Approximate values from a learned model for materials that may not exist (not first-principles results)

ML-r²SCAN+rVV10 run on monoclinic C5Y4AgF3N2O3S (space group C2/c) finished: hole effective mass = 2.0 mₑ
ML-r²SCAN+rVV10 run on monoclinic Si (space group C2/m), (11-1) facet finished: surface energy σ = 1.5 J/m^2